Al/AlAs(001) interface; ML-r2SCAN; interface energy E_int: 1.00 J m⁻²
PtGe/c-BN(110) interface; ML-r2SCAN; interface energy E_int: 3.85 J m⁻²
PtSb/ZnTe(110) interface; ML-r2SCAN; interface energy E_int: 0.68 J m⁻²
V2Ga5 on CdTe(001); ML-r2SCAN; interface energy E_int: 1.04 J m⁻²
ZrGe2/AlGaN2(000-1) interface; ML-r2SCAN; interface energy E_int: 0.99 J m⁻²
CuGa2/β-Ga2O3(100) interface; ML-r2SCAN; interface energy E_int: 1.33 J m⁻²
TaC/diamond(110) interface; ML-r2SCAN; interface energy E_int: 4.62 J m⁻²
YRh2/SiGe(100) interface; ML-r2SCAN; interface energy E_int: -0.42 J m⁻²
Nb2Se3/InP(110) interface; ML-r2SCAN; interface energy E_int: 0.75 J m⁻²
Ru2B3/CdSe(10-10) interface; ML-r2SCAN; interface energy E_int: 1.35 J m⁻²
TaB2/AlGaN2(000-1) interface; ML-r2SCAN; interface energy E_int: -0.16 J m⁻²
ScSb/InAlAs2(001) interface; ML-r2SCAN; interface energy E_int: 0.20 J m⁻²
Co2Si/Ga2AsSb(001) interface; ML-r2SCAN; interface energy E_int: 1.45 J m⁻²
PdAs2/Si(111) interface; ML-r2SCAN; interface energy E_int: 0.62 J m⁻²
ErSb on AlN(0001); ML-r2SCAN; interface energy E_int: 1.48 J m⁻²
Pt3Si on CdTe(001); ML-r2SCAN; interface energy E_int: 0.74 J m⁻²
Re/In2AsP(110) interface; ML-r2SCAN; interface energy E_int: 1.23 J m⁻²
CrSi/4H-SiC(0001) interface; ML-r2SCAN; interface energy E_int: 2.29 J m⁻²
Hf5Si3/3C-SiC(100) interface; ML-r2SCAN; interface energy E_int: 1.95 J m⁻²
YGa2/ZnO(0001) interface; ML-r2SCAN; interface energy E_int: -2.71 J m⁻²
Ta/InP(110) interface; ML-r2SCAN; interface energy E_int: -0.43 J m⁻²
YGe/AlN(0001) interface; ML-r2SCAN; interface energy E_int: 1.77 J m⁻²
HfGe2/InGaAs2(110) interface; ML-r2SCAN; interface energy E_int: 0.49 J m⁻²
Sc3In/ZnO(10-10) interface; ML-r2SCAN; interface energy E_int: -6.30 J m⁻²
PdZn/Ge(111) interface; ML-r2SCAN; interface energy E_int: 0.71 J m⁻²
Zr6FeAl2/4H-SiC(000-1) interface; ML-r2SCAN; interface energy E_int: 1.13 J m⁻²
ScAg4/AlSb(110) interface; ML-r2SCAN; interface energy E_int: 0.38 J m⁻²
ZrZn2/ZnSe(001) interface; ML-r2SCAN; interface energy E_int: 0.16 J m⁻²
TiCu/AlAs(110) interface; ML-r2SCAN; interface energy E_int: 0.34 J m⁻²
PtSn/Ge(110) interface; ML-r2SCAN; interface energy E_int: 0.62 J m⁻²
LaIr5/InAlP2(001) interface; ML-r2SCAN; interface energy E_int: -0.83 J m⁻²
VH2/AlSb(001) interface; ML-r2SCAN; interface energy E_int: 1.06 J m⁻²